Properties predicted by machine learning

NaSr<sub>3</sub>Ta<sub>4</sub>O<sub>12</sub> (Im-3, No. 204) by ML-r²SCAN -> Im ε<sub>inter</sub> at ħω = 5 eV 1.33
LaScRhGaP (P4/nmm, No. 129) by ML-r²SCAN -> Im ε<sub>inter</sub> at ħω = 5 eV 8.23
Al2ZnFe7Pt (Cm) by ML-r²SCAN -> Im ε<sub>inter</sub> at ħω = 5 eV 6.68
Ba<sub>11</sub>Y<sub>2</sub>Si<sub>11</sub>C<sub>3</sub> (Ia-3, No. 206) by ML-r²SCAN -> Im ε<sub>inter</sub> at ħω = 5 eV 5.71
Ni<sub>6</sub>Zn<sub>5</sub>Si (Immm, No. 71) by ML-r²SCAN -> Im ε<sub>inter</sub> at ħω = 5 eV 8.7
Y<sub>2</sub>AgSn<sub>6</sub> (C2/m, No. 12) by ML-r²SCAN -> Im ε<sub>inter</sub> at ħω = 5 eV 6.05
TmAu<sub>3</sub> (I4/mmm, No. 139) by ML-r²SCAN -> Im ε<sub>inter</sub> at ħω = 5 eV 7.41
Ca<sub>12</sub>Ni<sub>7</sub>Ag<sub>5</sub>Pd<sub>2</sub> (C2/m, No. 12) by ML-r²SCAN -> Im ε<sub>inter</sub> at ħω = 5 eV 3.14